crystal & symmetry & method & static dielectric constant ε$_0$ \\
\hline
Ni2O(SeO4) & C2/m & ML-r2SCAN and HSE06 & 7.7 \\
U$_3$SbSe$_2$O$_8$ & R3, No. 146 & ML-r2SCAN+U+rVV10 and HSE06 & 25.7 \\
GeC$_6$As & P6$_3$mc, No. 186 & ML-r2SCAN meta-GGA & 6.31 \\
ZnFe2(P2O7)2 & P21/c & ML-r2SCAN+U and HSE06 & 8.9 \\
Si$_2$CuWO$_6$ & C2/m, No. 12 & ML-r2SCAN and HSE06 & 6.7 \\
BiInSe$_2$O$_7$ & Pca2$_1$, No. 29 & ML-r2SCAN meta-GGA & 16.2 \\
HfO(TeO$_3$) & C2/c, No. 15 & ML-r2SCAN+D4 & 20.4 \\
Ca$_2$AlO$_3$Br & P4/nmm, No. 129 & ML-r2SCAN meta-GGA & 11.9 \\
MgZr$_2$O$_5$ & Cmcm, No. 63 & ML-r2SCAN meta-GGA & 13.6 \\
FrSc$_2$NbO$_6$ & R$\bar{3}$, No. 148 & ML-PBE0 & 14.1 \\
Rb$_6$Cr$_3$Co$_2$O$_{14}$ & Pnma, No. 62 & ML-r2SCAN meta-GGA & 7.5 \\
C12H16O3 & P-1 & ML-r2SCAN and r2SCAN+rVV10 & 3.63 \\
RbGdZnF$_6$ & Pnma, No. 62 & ML-PBE0 & 8.8 \\
BaZrGe$_3$O$_9$ & P$\bar{6}$c2, No. 188 & ML-r2SCAN meta-GGA & 9.9 \\
Ag$_2$AlF$_5$ & Cmcm, No. 63 & ML-r2SCAN meta-GGA & 6.9 \\
K$_{16}$V$_8$Cu$_7$AgTe$_{32}$ & C2/m, No. 12 & ML-r2SCAN meta-GGA & 11.4 \\
SrZnCrS$_2$O$_2$ & Fd$\bar{3}$m, No. 227 & ML-r2SCAN, with PBEsol+U's ε∞ & 18.0 \\
GeN$_2$ & I$\bar{4}$m2, No. 119 & ML-r2SCAN meta-GGA & 11.5 \\
RbScCr$_2$O$_8$ & C2/m, No. 12 & ML-r2SCAN meta-GGA & 8.7 \\
SnGeSe$_2$ & Pmc2$_1$, No. 26 & ML-r2SCAN and r2SCAN+rVV10 & 26.9 \\
HfSiB$_2$O$_7$ & R$\bar{3}$m, No. 166 & ML-PBE0 & 10.4 \\
C$_{10}$H$_{11}$N$_3$O$_2$S & Cc, No. 9 & ML-r2SCAN meta-GGA & 4.07 \\
GaPaS$_4$ & R$\bar{3}$m, No. 166 & ML-r2SCANh & 24.8 \\
Mg$_2$Ti$_3$O$_8$ & Cmm2, No. 35 & ML-HSE06 hybrid DFT & 40.0 \\